Approximate values from a learned model for real and hypothetical materials (not calculations).

Formula & Symmetry & Case & Method & Remark & Result \\
\hline
melt-quenched amorphous Ti–Mg–Si–O (13.5 at.% Ti, 12.4 at.% Mg, 11.6 at.% Si and 62.5 at.% O) & - & - & ML-r2SCAN meta-GGA & a learned potential made the glass & estimated energy gap including band tails 3.12 eV \\
C16H18Cu4O4 & P-1 & - & ML-HSE06 hybrid DFT & - & estimated band gap 3.10 eV \\
largely disordered BaRu on amorphous HfO2 & - & - & ML-r2SCAN meta-GGA & a learned potential made the glass & W_sep (unrelaxed) 2.66 J/m2 \\
orthorhombic Y3GaO6 (110)/tetragonal ZnGeP2 (110) junction & - & - & ML-r2SCAN+rVV10 with HSE06 band edges & - & valence band lineup (film measured from the substrate) -2.63 eV \\
phosphorene monolayer supported on Pd (111) & - & - & ML-r2SCAN+rVV10 & - & Wad (unrelaxed) 2.81 J/m2 \\
V (110) on N-terminated Ta2N (11−21) & - & - & ML-r2SCAN+rVV10 & this method failed a lab check & W_sep 4.61 J/m2 \\
ScNa2F6 & C2/m & - & ML-r2SCAN meta-GGA & - & ΔEf -3.26 eV per atom \\
BiCuOS (bismuth copper oxysulfide) & Cm & - & ML-r2SCAN meta-GGA & - & electronic part of the relative permittivity at the r²SCAN level 10.0 \\
ZrCuPS & P3m1 & - & ML-r2SCAN meta-GGA & - & total (electronic + ionic) dielectric constant 31.3 \\
Zr3GaAgSe5S6(1-10) surface & P-1 & - & ML-r2SCAN+rVV10 & - & ionization potential (IP) 5.48 eV \\
YRh5 on top of β-Ga2O3 (100) & - & - & ML-r2SCAN with HSE06 band edges & this method failed a lab check & Schottky barrier to the conduction band 0.33 eV \\
BaLuCo4O7 & Pna21 & - & ML-r2SCAN, without spin-orbit coupling, over all directions & - & me* 20.7 mₑ \\
tetragonal CuAl2 (110)/cubic BaO (100) & - & - & ML-r2SCAN+rVV10 with HSE06 band edges & this method failed a lab check & Schottky barrier to the conduction band 0.18 eV \\
Hf0.9Sr0.1O1.9/Si gate stack & - & - & ML-r2SCAN with hybrid band edges & a learned potential made the glass; this method failed a lab check & conduction band lineup (insulator measured from the semiconductor) 1.61 eV \\
melt-quenched amorphous Al–Hf–O (26 at.% Al, 11.7 at.% Hf and 62.3 at.% O) & - & - & ML-r2SCAN+rVV10 & a learned potential made the glass & modulus of elasticity in tension 157 GPa \\
melt-quenched amorphous Si–Mg–Ti–O (26.3 at.% Si, 7.9 at.% Mg, 1.8 at.% Ti and 64 at.% O) & - & - & ML-r2SCAN meta-GGA & a learned potential made the glass & formation energy E_f -2.92 eV per atom \\
Sn (100) on MoO2 (100) & - & - & ML-r2SCAN+rVV10 & this method failed a lab check & W_sep 0.85 J/m2 \\
Fm-3m Cu(110) on Fm-3m LaP(100), fit 2 & - & - & ML-r2SCAN+rVV10 & this method failed a lab check & W_sep 1.94 J/m2 \\
Lu2VN2S2 & Pm & - & ML-r2SCAN meta-GGA & - & K0 110 GPa \\
Mn3Bi2O & Cmcm & - & ML-r2SCAN meta-GGA & - & shear modulus 22.6 GPa \\
Y2Ni5Pb3O12 & P-4m2 & - & ML-GGA-PBEsol & - & bulk resistivity at room temperature 55 μΩ cm \\
NdMg5Bi4 & P-3m1 & Bi and Mg on each other's sites, charge: 0 & ML-r2SCAN+rVV10 & - & ΔE for site exchange of a nearby atom pair 2.77 eV \\
MgRh2Ga(001) surface & P4/mmm & - & ML-r2SCAN meta-GGA & - & workfunction 3.65 eV \\
Ag2Mg2SeO6 & C2/m & - & ML-r2SCAN meta-GGA & - & K0 88 GPa \\
Sc10VIn2Pd2C & P-6 & - & ML-r2SCAN meta-GGA & - & unscreened plasma frequency 1.44 eV \\
Ca2LaGaN & P4/mmm & - & ML-r2SCAN meta-GGA & - & estimated band gap 0.00 eV \\
β-(In0.25Ga0.75)2O3/β-(Al0.375Ga0.625)2O3 (substrate: β-AlGaO3(010)) & - & - & an ML model of a dielectric-dependent hybrid + SOC & this method failed a lab check & conduction band lineup (second layer measured from the first layer) 1.42 eV \\
CuAl on top of AlN (10-10) & - & - & ML-r2SCAN meta-GGA & - & interfacial energy 1.97 J/m2 \\
Nb6C & R-3 & - & ML-r2SCAN meta-GGA & - & estimated band gap 0.00 eV \\
BiGaO3 & R-3c & neutral bismuth vacancy defect (Vac_{Bi}), Bi-rich growth conditions & ML-r2SCAN meta-GGA & - & ΔEf 5.42 eV \\
La2Al2As3 & C2/m & - & ML-r2SCAN+rVV10 & - & unscreened plasma frequency 2.51 eV \\
amorphous Si49Te37Se14 & - & - & ML-r2SCAN+rVV10 & a learned potential made the glass & ΔEf -0.02 eV per atom \\